Predictions of a model fitted to DFT for real and hypothetical materials (not simulated directly)

Compound; Theory; Remark; Change in threshold voltage [V]
stack with a mixed oxide of rubidium (50%) and gadolinium (50%) between amorphous SiO₂ and amorphous HfO₂; ML-r²SCAN; "a learned potential made the glass; this method failed a lab check; the HfO2 is largely crystalline"; -1.235
amorphous SiO₂/HfO₂ stack with a layer of promethium oxide at a cation areal density of 10.9×10¹⁴ cm⁻²; ML-r²SCAN; "a learned potential made the glass; this method failed a lab check; the HfO2 is largely crystalline"; -0.546
amorphous SiO2/HfO2 with an oxide layer of 75% Sc and 25% U; ML-r²SCAN; "a learned potential made the glass; this method failed a lab check; the HfO2 is largely crystalline"; -0.141
amorphous SiO₂/HfO₂ interface with 10.9×10¹⁴ cations per cm² (50% Gd, 50% Sm) added as an oxide layer; ML-r²SCAN; "a learned potential made the glass; this method failed a lab check; the HfO2 is largely crystalline"; -0.475
stack with a mixed oxide of magnesium (75%) and bismuth (25%) between amorphous SiO₂ and amorphous HfO₂; ML-r²SCAN; "a learned potential made the glass; this method failed a lab check; the HfO2 is largely crystalline"; -0.520
stack with a mixed oxide of aluminum (75%) and boron (25%) between amorphous SiO₂ and amorphous HfO₂; ML-r²SCAN; "a learned potential made the glass; this method failed a lab check; the HfO2 is largely crystalline"; 0.136
stack with a mixed oxide of barium (75%) and ytterbium (25%) between amorphous SiO₂ and amorphous HfO₂; ML-r²SCAN; "a learned potential made the glass; this method failed a lab check; the HfO2 is largely crystalline"; -1.164
stack with a mixed oxide of sodium (50%) and promethium (50%) between amorphous SiO₂ and amorphous HfO₂; ML-r²SCAN; "a learned potential made the glass; this method failed a lab check; the HfO2 is largely crystalline"; -1.136
stack with a mixed oxide of calcium (75%) and europium (25%) between amorphous SiO₂ and amorphous HfO₂; ML-r²SCAN; "a learned potential made the glass; this method failed a lab check; the HfO2 is largely crystalline"; -0.768
amorphous SiO2/HfO2 with an oxide layer of 75% Dy and 25% In; ML-r²SCAN; "a learned potential made the glass; this method failed a lab check; the HfO2 is largely crystalline"; -0.316
amorphous SiO₂/HfO₂ stack with a layer of thorium oxide at a cation areal density of 10.9×10¹⁴ cm⁻²; ML-r²SCAN; "a learned potential made the glass; this method failed a lab check; the HfO2 is largely crystalline"; -0.413
amorphous SiO₂/HfO₂ interface with 10.9×10¹⁴ cations per cm² (50% Ta, 50% C) added as an oxide layer; ML-r²SCAN; "a learned potential made the glass; this method failed a lab check; the HfO2 is largely crystalline"; -0.401
stack with a mixed oxide of thulium (50%) and yttrium (50%) between amorphous SiO₂ and amorphous HfO₂; ML-r²SCAN; "a learned potential made the glass; this method failed a lab check; the HfO2 is largely crystalline"; -0.318
amorphous SiO2/HfO2 with an oxide layer of 50% Sc and 50% Te; ML-r²SCAN; "a learned potential made the glass; this method failed a lab check; the HfO2 is largely crystalline"; -0.478
amorphous SiO2/HfO2 with an oxide layer of Tb, at 10.9×10¹⁴ cations/cm²; ML-r²SCAN; "a learned potential made the glass; this method failed a lab check; the HfO2 is largely crystalline"; -0.410
stack with a mixed oxide of thallium (75%) and magnesium (25%) between amorphous SiO₂ and amorphous HfO₂; ML-r²SCAN; "a learned potential made the glass; this method failed a lab check; the HfO2 is largely crystalline"; -1.049
stack with a mixed oxide of tantalum (75%) and ytterbium (25%) between amorphous SiO₂ and amorphous HfO₂; ML-r²SCAN; "a learned potential made the glass; this method failed a lab check; the HfO2 is largely crystalline"; -0.117
stack with a mixed oxide of dysprosium (50%) and titanium (50%) between amorphous SiO₂ and amorphous HfO₂; ML-r²SCAN; "a learned potential made the glass; this method failed a lab check; the HfO2 is largely crystalline"; -0.193
amorphous SiO2/HfO2 with an oxide layer of 75% Dy and 25% Y; ML-r²SCAN; "a learned potential made the glass; this method failed a lab check; the HfO2 is largely crystalline"; -0.388
stack with a mixed oxide of tantalum (75%) and boron (25%) between amorphous SiO₂ and amorphous HfO₂; ML-r²SCAN; "a learned potential made the glass; this method failed a lab check; the HfO2 is largely crystalline"; -0.211
stack with a mixed oxide of magnesium (50%) and thallium (50%) between amorphous SiO₂ and amorphous HfO₂; ML-r²SCAN; "a learned potential made the glass; this method failed a lab check; the HfO2 is largely crystalline"; -0.831
stack with a mixed oxide of tungsten (75%) and tin (25%) between amorphous SiO₂ and amorphous HfO₂; ML-r²SCAN; "a learned potential made the glass; this method failed a lab check; the HfO2 is largely crystalline"; -0.245
stack with a mixed oxide of samarium (75%) and strontium (25%) between amorphous SiO₂ and amorphous HfO₂; ML-r²SCAN; "a learned potential made the glass; this method failed a lab check; the HfO2 is largely crystalline"; -0.714
amorphous SiO2/HfO2 with an oxide layer of 50% Lu and 50% W, at 10.9×10¹⁴ cations/cm²; ML-r²SCAN; "a learned potential made the glass; this method failed a lab check; the HfO2 is largely crystalline"; -0.099
amorphous SiO2/HfO2 with an oxide layer of 50% Be and 50% Mg; ML-r²SCAN; "a learned potential made the glass; this method failed a lab check; the HfO2 is largely crystalline"; -0.148
stack with a mixed oxide of aluminum (50%) and boron (50%) between amorphous SiO₂ and amorphous HfO₂; ML-r²SCAN; "a learned potential made the glass; this method failed a lab check; the HfO2 is largely crystalline"; 0.027
amorphous SiO2/HfO2 with an oxide layer of 50% Li and 50% Pa; ML-r²SCAN; "a learned potential made the glass; this method failed a lab check; the HfO2 is largely crystalline"; -0.590
amorphous SiO2/HfO2 with an oxide layer of 50% Gd and 50% Nb; ML-r²SCAN; "a learned potential made the glass; this method failed a lab check; the HfO2 is largely crystalline"; -0.208
stack with a mixed oxide of bismuth (75%) and calcium (25%) between amorphous SiO₂ and amorphous HfO₂; ML-r²SCAN; "a learned potential made the glass; this method failed a lab check; the HfO2 is largely crystalline"; -0.807
stack with a mixed oxide of sodium (50%) and cerium (50%) between amorphous SiO₂ and amorphous HfO₂; ML-r²SCAN; "a learned potential made the glass; this method failed a lab check; the HfO2 is largely crystalline"; -0.987
amorphous SiO2/HfO2 with an oxide layer of 75% Nd and 25% Sm; ML-r²SCAN; "a learned potential made the glass; this method failed a lab check; the HfO2 is largely crystalline"; -0.562
stack with a mixed oxide of gallium (75%) and cerium (25%) between amorphous SiO₂ and amorphous HfO₂; ML-r²SCAN; "a learned potential made the glass; this method failed a lab check; the HfO2 is largely crystalline"; -0.109